# Values estimated by a neural network for known or invented materials

Formula; Symmetry; Theory; ωLO,max at Γ [1/cm]
hexagonal Al2 As2 Ba1 Ge1 O9; P63; ML-DFT-r2SCAN; 947
BaLaCuS3; Pnma; ML-DFT-r2SCAN; 308
orthorhombic Ba1 N8 O1 Si6; Imm2; ML-DFT-r2SCAN; 1230
orthorhombic Ag1 Ba1 La1 S3; Pnma; ML-r²SCAN+rVV10; 295
orthorhombic Cu3 Lu1 S2 Te4 Y2; F222; ML-r²SCAN+rVV10; 318
orthorhombic Ca1 Ni1 O2; Cmcm; ML-DFT-r2SCAN; 641
orthorhombic Cd1 Mg2 Se3; Fdd2; ML-DFT-r2SCAN; 330
monoclinic Hg3 Mg4 Se7; P2/m; ML-r²SCAN+rVV10; 322
monoclinic Ge2 Hf1 O7 Sn1; C2; ML-DFT-r2SCAN; 900
orthorhombic Fe1 H2 O4 P1; Pna21; ML-DFT-r2SCAN; 3180
monoclinic Bi2 O9 S2; P21; ML-DFT-r2SCAN; 1259
rhombohedral B6 Ca6 Cr1 O18 Sc1; R-3; ML-r²SCAN+U; 1388
triclinic Al4 B4 Ba1 O14 Pb1; P-1; ML-DFT-r2SCAN; 1512
monoclinic Al3 In1 Mg6 Se12; Cm; ML-r²SCAN+rVV10; 421
Dy3HgCrS7; P63; ML-DFT-r2SCAN; 378
tetragonal Ba1 Mn2 P2; I4/mmm; ML-DFT-r2SCAN; 328
RbLa2SbO6; C2/m; ML-DFT-r2SCAN; 689
monoclinic rubidium trifluoromethanolate; P21/c; ML-DFT-r2SCAN; 1530
monoclinic Ba1 Ge1 O6 Te1; P21; ML-DFT-r2SCAN; 760
orthorhombic Lu1 Mn2 O5; Pbam; ML-r²SCAN+U; 738
Ba3MgPtO6; R-3c; ML-DFT-r2SCAN; 609
monoclinic Ga1 Nb8 O32 Pr7; C2; ML-DFT-r2SCAN; 845
tetragonal Cd2 Cu1 In1 Se4; I-42m; ML-DFT-r2SCAN; 218
NaScS2; R-3m; ML-DFT-r2SCAN; 374